Surrogate-model predictions for materials that may not exist (not simulated directly):

trigonal Zr5VCu4 (space group No. 156) was studied in ML-r2SCAN, where its ωp equals 2.30 eV.
Within ML-r2SCAN+rVV10, a-B2O3-Al2O3-SiO2 (37.4 mol% SiO2 and 18.7 mol% Al2O3, balance B2O3) (remark: a learned potential made the glass) is found to have a density of 2.11 g/cm3.
Within ML-r2SCAN, GaAs(110) contacted by VSi2 is found to have an interfacial energy per unit area (γ_int) of 1.65 J m-2.
the triclinic CsH3P2O7·H2O (1 1 -3) surface (space group No. 2) was studied in ML-r2SCAN, where its VBM depth below vacuum equals 7.51 eV.